- Al10Ga5As3O30 [Cm]: ML-HSE06 hybrid DFT predicted band gap E_g 4.80 eV
- CsPuF2Br8 [P-1]: ML-HSE06 hybrid DFT predicted band gap E_g 1.32 eV